# Machine-learning estimates

We ran ML-r²SCAN on orthorhombic FeSiB4 (Cmmm) and found that its energy advantage of parallel spin alignment over the best alternative arrangement is -13 meV per magnetic atom.